Rough figures, taken from calculations and perturbed at random.

With exchange and correlation described by approximate r²SCAN, the E_seg at the most stable site for Tc in Ni at 650 K is about -0.1 eV.
Within the approximate r2SCAN (Ansatz, on VASP's structure) approximation, the energy of segregation from the bulk for the S-doped a-Ti0.50Si0.50/Si contact (sample 1, dopant on Si site 2 in the film, coordination 5 Ti + 3 Si) takes the value -1.63 eV.
In approximate r²SCAN, the upper bound to the energy barrier for migration in three dimensions associated with migration of the Cl interstitial in tetragonal tin monoxide (singly negative) is about 0.87 eV.
What does approximate r²SCAN give for the unrelaxed work of separation of the HfO2–crystalline TiAlN2 interface, with 2 interfacial O atoms per nm² (remark: a learned potential made the glass)? about 3.76 J m-2.
For the E(3-/4-) - E_VBM of a pair made of a N monovacancy and N-site C in beta-silicon nitride (P63/m, no. 176) (remark: C_N–v_N(-4) may not be converged; at or just beyond a band edge in HSE06), approximate HSE06 yields about 6.15 eV.
The approximate r²SCAN data give the E(impurity at interface) − E(impurity in bulk Si) for substitutional Sn on Ge or Si sites at the Si0.5Ge0.5/Si(110) interface (incorporated dose: 1.19x10^14 at/cm2) (remark: the alloy is an ordered stand-in) as -0.1 eV.
Q: What is the approximate HSE06 + spin-orbit coupling valence band offset of the first layer with respect to the second layer for Al0.625Ga0.375As0.625P0.375/AlAsP (P content 31.25%), (001) orientation, at the in-plane lattice constant of AlAs? A: 0.2 eV.
Question: For substitutional S on Si site 2 (2 Ti and 3 Si neighbors) in layer 2 of the a-Ti0.50Si0.50/Si interface (sample 14), what is the electron SBH shift in approximate HSE06 + spin-orbit coupling? Answer: 0.5 eV.
With exchange and correlation described by approximate r2SCAN with HSE06 band edges, the barrier height Φ_Bp for SiGe(001) covered by Nb is about 0.25 eV.
Checked the approximate r²SCAN migration barrier for 3D percolation for migration of the Mo_Ni–V_Ni pair in nickel (Ni) and got about 1.1 eV.
Based on approximate HSE06, the binding energy (neutral defects, positive if bound) for a pair made of P-site S and P-site S in indium phosphide (InP) is estimated at -0.28 eV.
Applied to a pair made of O-site S and Si-site Ga in α-quartz silica (P3221, no. 154), approximate HSE06 gives the binding energy (neutral defects, positive if bound) as 2.29 eV.
For a system consisting of Na_i at the Si0.75Ge0.25/Si(110) heterointerface (incorporated dose: 1.19x10^14 at/cm2) (remark: the alloy is an ordered stand-in), the approximate r²SCAN E(impurity at interface) − E(impurity in bulk Si) is about -0.12 eV.
For a pair made of an O monovacancy and O-site C in monoclinic HZO (HfZrO4) (Pc, no. 7, atomically ordered alloy) (remark: the host may rearrange around C_O–v_O(+6); C_O–v_O(+6) may not be converged), the approximate HSE06 metastable E(7+/6+) - E_VBM is about 1.30 eV.
This section concerns Lu on Hf's site in monoclinic HfO2 (P21/c), whose E(0/-) - E_VBM in approximate PBE0 is 0.9 eV.
Approximate r2SCAN+rVV10 with HSE06 band edges puts the valence band offset of the bottom layer with respect to the top layer for monolayer InOCl stacked on monolayer LaOCl (remark: this method failed a lab check: barrier for holes) at about 0.25 eV.
Using approximate r²SCAN, we find that the energy for P-site substitution in the seventh In0.5Ga0.5P atomic plane with respect to the main interfacial site for the In0.5Al0.5P/In0.5Ga0.5P(001) heterostructure with an interfacial P atom replaced by N (incorporated dose: 1.55x10^14 at/cm2) is about 0.6 eV.
We report the approximate r²SCAN minimum energy found with respect to the nearest pair for charge -1 and defect–defect distance 4.5 Å for a pair made of Ga-site Mg and Ga-site In in gallium nitride (GaN) as about 0.21 eV.
